tetragonal MgBa2S2Br2 (I4/mmm)
functional: ML-r2SCAN+rVV10
average electron effective mass: 0.48 m_0